Calculated results with some random noise added

approximate HSE06 predicts that the O-Be pair (O_{i}–Be_{Si}) in 4H-silicon carbide in P63mc, No. 186 (remark: Be_Si–O_i can rearrange into a lower defect) has a pairing energy (Be_{Si}²⁻ + O_{i}⁰ -> (Be_{Si}–O_{i})²⁻, positive means attraction) of 1.1 eV.
approximate HSE06 predicts that the Zr-Mg pair (Zr_{Al}–Mg_{Al}) in wurtzite aluminum nitride in P63mc, No. 186 has a pairing energy (Mg_{Al}⁻ + Zr_{Al}⁺ -> (Mg_{Al}–Zr_{Al})⁰, positive means attraction) of 0.29 eV.
approximate HSE06 predicts that the vacancy-Ti pair (V_{O}–Ti_{Zr}) in baddeleyite (zirconia) has a pairing energy (Ti_{Zr}⁰ + V_{O}²⁺ -> (Ti_{Zr}–V_{O})²⁺, positive means attraction) of 0.26 eV.
approximate HSE06 predicts that W on In's site next to interstitial F in InGaZnO4 in P2/m (an ordered alloy) (remark: W_In(+3) may not be converged; F_i can rearrange into a lower defect) has a pairing energy (EF at the VBM, positive means attraction) of -0.18 eV.